crystal; symmetry; functional; estimated band gap including spin-orbit coupling [eV]
ordered LaSb₀.₂₅As₀.₅P₀.₂₅; P2/m, No. 10; ML-r²SCAN+rVV10; 0.00